ML-PBEsol + SOC gives Pd5GaSi (P4/mmm) an electrical resistivity at 300 K of 11 uOhm cm.
ML-r2SCAN predicts that tetragonal La6Al3P2C2Se3 (P4mm, tetragonal) has an electrical resistivity at 300 K of 48 uOhm cm.
ML-PBEsol gives tetragonal LiZrSb (I4/mmm, tetragonal) an electrical resistivity at 300 K of 34 uOhm cm.
ML-PBEsol predicts that rhombohedral ScSn2B2Rh2 (R3, rhombohedral) has an electrical resistivity at 300 K of 47 uOhm cm.